Estimates for ideal, clean interfaces

According to ML-r²SCAN+rVV10, CaMoO4(101) covered by Cu2SiSe3(010) has an interface separation energy of 0.37 J/m².
At the ML-r²SCAN+rVV10 level, TaS2(0001) covered by TiAl(110) shows an interface separation energy of 2.11 J/m².
At the ML-r²SCAN+rVV10 level, monoclinic MoO2(10-1) covered by Pd(111) shows an interface separation energy of 1.79 J/m².
According to ML-r²SCAN+rVV10, InTaO4(110) covered by CaMoO4(001) has an interface separation energy of 0.87 J/m².
At the ML-r²SCAN+rVV10 level, Ba3MgNb2O9(0001) covered by AlB2(0001) (remark: this method failed a lab check: work of separation) shows an interface separation energy of 1.53 J/m².
According to ML-r²SCAN+rVV10, P63mc ZnO(0001)A on R-3m NiBr2(0001) has an interface separation energy of 0.38 J/m².
According to ML-r²SCAN+rVV10, Zr(10-10) covered by YMg(110) has an interface separation energy of 2.48 J/m².
At the ML-r²SCAN+rVV10 level, Pbcn V2C(010) on Pnma SrIn2O4(001) (remark: this method failed a lab check: work of separation) shows an interface separation energy of 2.6 J/m².
According to ML-r²SCAN+rVV10, GdInO3(10-10) covered by Pd(100) (remark: this method failed a lab check: work of separation) has an interface separation energy of 2 J/m².
According to ML-r²SCAN+rVV10, MoO3(100) covered by BP(110) has an interface separation energy of 1.15 J/m².
At the ML-r²SCAN+rVV10 level, P21212 Pd7Se4(110) on I4/mmm Ca4Sb2O(001) (remark: this method failed a lab check: work of separation) shows an interface separation energy of 1.57 J/m².
According to ML-r²SCAN+rVV10, CuMnAs(100) covered by Ta2GaC(0001) has an interface separation energy of 3.71 J/m².